In(101)/monazite-structured LaPO<sub>4</sub>(001) | ML-r2SCAN+rVV10 (remark: this method failed a lab check) | separation work 0.45 J/m²
RbBa<sub>3</sub>As<sub>3</sub>O<sub>12</sub> (P31m), at 300 kelvin | ML-r²SCAN | monoisotopic lattice thermal conductivity 0.72 W/(m·K)
PbTiO<sub>3</sub>(100) [Pm-3m] covered by MoS<sub>2</sub>(0001) [P6<sub>3</sub>/mmc] | ML-r2SCAN+rVV10 with HSE06 band edges | band offset VBM(MoS<sub>2</sub>) − VBM(PbTiO<sub>3</sub>) 0.43 eV
Bi2Cu2O5 (Pnma), (010) surface, from the bulk band edges | ML-HSE06 | ionization energy 5.56 eV
Pd<sub>5</sub>Zn<sub>2</sub>Si (Pbam) | ML-revTPSS | predicted band gap 0.00 eV
AgBSe<sub>2</sub> (I-42d) | ML-r²SCAN | r2SCAN electronic dielectric constant 8.2
Nb<sub>3</sub>N<sub>2</sub> (Fddd) | ML-r²SCAN | free-carrier plasma frequency 3.30 eV
bcc chromium metal, isolated Rh solute atom | ML-r²SCAN | solution enthalpy referenced to the pure solute element 0.19 eV
(0001)-oriented InGeS<sub>3</sub> surface (P-31m) | ML-r²SCAN | ionization energy 6.54 eV
(11-20)-oriented ordered Mg<sub>0.8</sub>Zn<sub>0.2</sub>Se surface (R3m), from the bulk band edges | ML-HSE06 | ionization energy 6.59 eV
Sr<sub>5</sub>Nb<sub>2</sub>O<sub>10</sub> (Cmc2<sub>1</sub>) | ML-r2SCANh (remark: without LO-TO splitting) | ω<sub>max</sub>(Γ) 830 cm^-1
junction between In<sub>x</sub>Ga<sub>1−x</sub>As (x = 0.5625) and AlAs<sub>1−x</sub>P<sub>x</sub> (x = 0.1875) (substrate: GaSb(001)) | ML-HSE06+SOC (remark: this method failed a lab check) | band offset VBM(In<sub>0.5625</sub>Ga<sub>0.4375</sub>As) − VBM(AlAs<sub>0.8125</sub>P<sub>0.1875</sub>) 0.34 eV
junction between β-Al<sub>x</sub>In<sub>1−x</sub>GaO<sub>3</sub> (x = 0.75) and β-Al<sub>x</sub>In<sub>1−x</sub>GaO<sub>3</sub> (x = 0.5) (substrate: β-Al<sub>0.75</sub>In<sub>0.5</sub>Ga<sub>0.75</sub>O<sub>3</sub>(001)) | an ML model of a dielectric-dependent hybrid+SOC (remark: this method failed a lab check) | band offset CBM(β-Al<sub>0.5</sub>In<sub>0.5</sub>GaO<sub>3</sub>) − CBM(β-Al<sub>0.75</sub>In<sub>0.25</sub>GaO<sub>3</sub>) -0.39 eV
WN(10-10) [P-6m2]/CdF<sub>2</sub>(111) [Fm-3m] contact | ML-r2SCAN+rVV10 with HSE06 band edges (remark: this method failed a lab check) | Schottky barrier to the conduction band 0.38 eV
Sr<sub>2</sub>GaGeN (P2<sub>1</sub>/m) | ML-HSE06 | predicted band gap 0.42 eV
P43212 Y2Ge2O7(100) on Fd-3m Ge(110), fit 2 | ML-r2SCAN+rVV10 with HSE06 band edges | band offset VBM(Y<sub>2</sub>Ge<sub>2</sub>O<sub>7</sub>) − VBM(Ge) -4.46 eV
(012)-oriented BaEuAgSi<sub>3</sub> surface (Fmmm) | ML-r²SCAN | γ<sub>surf</sub> 0.79 J/m²
crystalline NbYC2 on amorphous ZrO2 | ML-r²SCAN (remark: a learned potential made the glass) | W<sub>sep</sub> (unrelaxed) 2.98 J/m²
Cu2Ga2TeS3 (C2) | ML-HSE06 | electronic contribution to the dielectric constant 7.25
amorphous Sn<sub>0.42</sub>Te<sub>0.39</sub>Zr<sub>0.1</sub>Sb<sub>0.09</sub> | ML-r²SCAN (remark: a learned potential made the glass) | ε(0) 35.4
amorphous Mo51Ge26Si12Ga11 oxide | ML-r²SCAN (remark: a learned potential made the glass) | ε(0) 8.1
CuZn(110)/wolframite-structured MgWO<sub>4</sub>(−111) | ML-r2SCAN+rVV10 with HSE06 band edges | Schottky barrier to the conduction band 0.72 eV
NbAsPCl<sub>13</sub> (Cmc2<sub>1</sub>) | ML-HSE06 | predicted band gap 3.47 eV
amorphous Ge42Sb11S39Se8 | ML-r²SCAN (remark: a learned potential made the glass) | ε(0) 19.0
amorphous Sb<sub>0.37</sub>Ge<sub>0.32</sub>Te<sub>0.31</sub> | ML-r2SCAN+rVV10 (remark: a learned potential made the glass) | formation energy E<sub>f</sub> 0.11 eV/atom
Al<sub>3</sub>Si<sub>7</sub>C<sub>8</sub>N<sub>2</sub> (P-4m2) | ML-r²SCAN | rigidity modulus 170 GPa
CuAlO<sub>2</sub>(01-12) [R-3m] covered by Sr<sub>3</sub>SiO(100) [Pnma] | ML-r2SCAN+rVV10 with HSE06 band edges | band offset VBM(Sr<sub>3</sub>SiO) − VBM(CuAlO<sub>2</sub>) 2.96 eV
SrNiPtO4 (Pnma) | ML-r²SCAN | rigidity modulus 61 GPa
BeO (beryllia) (P4<sub>2</sub>/mnm), substitutional lithium impurity at the beryllium site | ML-r2SCAN with HSE06 band edges (remark: further charges may be stable) | (0/-) acceptor level above the valence band 1.85 eV
junction between In<sub>0.1875</sub>Al<sub>0.5625</sub>Ga<sub>0.25</sub>As and In<sub>0.1875</sub>Al<sub>0.8125</sub>As<sub>0.375</sub>Sb<sub>0.625</sub> (substrate: ZnSe<sub>0.3125</sub>Te<sub>0.6875</sub>(001)) | ML-HSE06+SOC (remark: this method failed a lab check) | band offset VBM(In<sub>0.1875</sub>Al<sub>0.5625</sub>Ga<sub>0.25</sub>As) − VBM(In<sub>0.1875</sub>Al<sub>0.8125</sub>As<sub>0.375</sub>Sb<sub>0.625</sub>) -0.43 eV
Hf<sub>2</sub>N<sub>2</sub>O (I-4c2) | ML-HSE06 | electronic contribution to the dielectric constant 5.18
Zr<sub>5</sub>InFe<sub>4</sub>Sn<sub>3</sub>P<sub>3</sub> (I4/mcm) | ML-r²SCAN | free-carrier plasma frequency 1.93 eV